Neural-network predictions for real and hypothetical materials (not calculations).

ML-r2SCAN with hybrid band edges run on GaN channel with a B0.6Be0.4O1.3 dielectric (remark: a learned potential made the glass; this method failed a lab check) finished: electron injection barrier = 4.28 eV
ML-r2SCAN+rVV10 run on single-layer Bi2Se3 contacted by Cu(100) finished: ideal work of separation (unrelaxed) = 1.52 J m-2
ML-r2SCAN with HSE06 band edges run on Ta2Co/CdS(000-1) contact (remark: this method failed a lab check) finished: n-type Schottky barrier = 0.43 eV
ML-r2SCAN+rVV10 with HSE06 band edges run on Zr(0001) in contact with La2O3(0001) finished: n-type Schottky barrier = 1.00 eV
ML-r2SCAN+rVV10 run on monoclinic Te2O5(001)/tetragonal LaCuOSe(100) junction (remark: this method failed a lab check) finished: interfacial work of separation = 0.88 J m-2
ML-r2SCAN+rVV10 run on Ba1 N2 Zr1 (P4/nmm) finished: bulk modulus = 110 GPa
ML-r²SCAN run on Ca3Hf2O7 (I-4) finished: formation energy per atom = -3.54 eV atom⁻¹
ML-HSE run on MgAs4S7 (P-3m1) finished: predicted band gap = 1.21 eV